Learned estimates of DFT results for real and hypothetical materials (not simulated directly)

crystal; space group; theory; electronic DOS at the Fermi energy [per eV per atom]
ZrTi6CoIrRu; P4/mmm, #123; ML-r2SCAN; 0.7
Hf3Mg2Fe6SiPt12; P-6m2, #187; ML-r2SCAN; 0.45
La2Ni5Ga4; Fmmm; ML-r2SCAN; 0.65
Sc3Zn4; I4/mmm, #139; ML-r2SCAN; 0.50
EuTb2Te4; P2/m; ML-r2SCAN+rVV10; 0.14
Sc2CoPt3; P6_3/mmc, #194; ML-r2SCAN; 0.52
Pd3Pt4Al; I4/mmm; ML-r2SCAN; 1.1
Ni7Ru6; C2; ML-r2SCAN; 1.0
LaScS; P3m1, #156; ML-r2SCAN; 0.60
TaCr2FO8; Cmmm; ML-r2SCAN; 0.18
Sr2MgSi3Pt2Rh2; P-4m2; ML-r2SCAN; 0.52
Y6GaPt2; P-62m, #189; ML-r2SCAN+rVV10; 0.8
Sr9Sc4TiCd3In11; Pm, #6; ML-r2SCAN; 0.39
Ni3Sb2Te2; C2/m; ML-r2SCAN; 0.54
Si10VP5; I422, #97; ML-r2SCAN; 0.12
Hf6Ta6FeRu; Fmmm, #69; ML-r2SCAN; 1.1